Surrogate-model predictions

monoclinic HfO2 (space group P21/c), Lu in place of one Hf atom next to a Mg atom occupying a Hf site
functional: ML-estimated HSE06
binding energy (positive if they attract) (Lu_Hf(+1) + Mg_Hf(+1) → Lu_Hf–Mg_Hf(+2)): 0.7 eV

4H-SiC, palladium at a silicon site paired with an extra, interstitial oxygen atom
functional: ML-estimated HSE06
binding energy (positive if they attract) (Pd_Si(0) + O_i(+1) → Pd_Si–O_i(+1)): 1.05 eV

α-quartz SiO2, substitutional Sb on the Si site in the first coordination shell of a vacancy on the Si sublattice
functional: surrogate HSE06
remark: shallow levels aren't counted
transition level above valence band (-3/-5): 7.19 eV

theta-Al2O3, Se substituting for O in the first coordination shell of an interstitial F atom
functional: ML-estimated HSE06
E_B (neutral): 1.27 eV